Estimated by a model fitted to DFT

When the Fe_Al-Li_Al complex in wurtzite AlN is calculated with surrogate HSE06, the binding energy (positive if they attract) (Fe_Al(-1) + Li_Al(-2) → Fe_Al–Li_Al(-3)) is -1.01 eV. When a complex of iron in place of one zirconium atom and strontium replacing a hafnium atom in HfZrO4 (Pc) (an ordered alloy) is calculated with surrogate HSE06, the charge-conserving binding energy for Fe_Zr(-3) + Sr_Hf(-2) → Fe_Zr–Sr_Hf(-5) is -0.64 eV. We ran ML-predicted r2SCAN on diffusing Zr interstitials, q = +2 in CdTe (F-43m) (zinc-blende) and found that its rate-limiting migration barrier is 1.05 eV. We ran estimated HSE06 on a complex of a Ga_N substitution and Sc on the Si site in Si2N2O (Cmc21) and found that its energy released by the reaction Ga_N(+3) + Sc_Si(+1) → Ga_N–Sc_Si(+4) is 3.64 eV.